SrCl₂ [Cmce] by ML-r²SCAN+rVV10 => arithmetic mean of the phonon frequencies 140 1/cm